ML-DFT (r2SCAN) predicts that BiRh (Cmcm) has an electrical resistivity at 300 K of 34 μΩ·cm.
ML-hybrid DFT (HSE06) predicts that O vacancy in Mg7GaV8O16 (P-1) (remark: further charges may be stable) has a (+/0) defect level above the top of the valence band of 0.6 eV.
ML-hybrid DFT (HSE06) gives a F3LiP8Si4Sr5(-412) slab (P1) (from the bulk band edges) an ionisation energy of 4.6 eV.
ML-r2SCAN with HSE06 band edges predicts that ReSi on an InGaAs2(001) substrate (remark: this method failed a lab check) has an n-type SBH of 0.0 eV.
ML-DFT (r2SCAN) gives Na5SnSb3 (P21/c) an estimated energy band gap of 0.7 eV.
ML-DFT (r2SCAN) predicts that non-crystalline silicon strontium oxide (Sr/(Si+Sr) = 0.02) (remark: a learned potential made the glass) has a form. energy of -2.9 eV per atom.
ML-r2SCAN+rVV10 with HSE06 band edges predicts that Rh(111) on BaWO4(001) (scheelite structure) has an n-type SBH of 2.4 eV.
ML-DFT (r2SCAN) gives a Fe2O7Ti2(110) slab (I4/m) an ionisation energy of 6.7 eV.
ML-r2SCAN+rVV10 predicts that non-crystalline Ge–Sb–Te–Se (11 at.% Ge, 40 at.% Sb, 19 at.% Te and 30 at.% Se) (remark: a learned potential made the glass) has a material density of 5.5 g/cm^3.
ML-DFT (r2SCAN) gives Ga3Al (Pm-3m) an estimated energy band gap of 0.0 eV.
ML-HSE06 with spin–orbit coupling gives the junction between GaAs and CdMgS (37.5% Cd), (110) orientation, at the in-plane lattice constant of GaAs (remark: this method failed a lab check) a conduction band offset ΔEc (positive if lower in GaAs) of 0.0 eV.
ML-r2SCAN+rVV10 gives ZrCoBi(100)/cubic SrZrO3(100) (remark: this method failed a lab check) an interface separation energy of 1.7 J/m^2.